Rough figures, taken from calculations and perturbed at random

| crystal | symmetry | system | theory | remark | ε(-1/-2) above the valence band maximum [eV] |
|---|---|---|---|---|---|
| 4H-SiC | P63mc | V_Si-H_i complex | approximate HSE06 | v_Si–H_i can rearrange into a lower defect | 2.53 |